MnCu₄Ni (space group Cmmm) | ML-DFT-r2SCAN | spin polarisation at the Fermi level -18 %